Properties predicted by machine learning for possibly hypothetical materials (not first-principles results)

With ML-r²SCAN with HSE06 band edges, we obtain for Si on Al's site in Al4C2SeS (I-4) (in the growth that favours it most) (remark: further charges may be stable) a formation energy with Fermi level in mid gap of 0.5 eV.
Calculations on an Ag_Si center in CaGeSiO5 (C2/c, No. 15) (Δμ at the growth limit of lowest defect ΔHf) with ML-r²SCAN with HSE06 band edges (remark: further charges may be stable) yield a formation energy with Fermi level in mid gap of 3.9 eV.
With ML-r²SCAN+rVV10 with HSE06 band edges, we obtain for a V_Te center in Sn4K8Te3Se9 (Cmc2_1, No. 36) (Δμ at the growth limit of lowest defect ΔHf) (remark: further charges may be stable) a formation energy with Fermi level in mid gap of 0.8 eV.
With an ML model of the study of a defect (r²SCAN, against HSE06's band edges), we obtain for interstitial Be in Cu4Si4As4OS3 (Pm) (remark: further charges may be stable) a defect's formation energy in mid-gap, under the growth that favours it of 3.1 eV.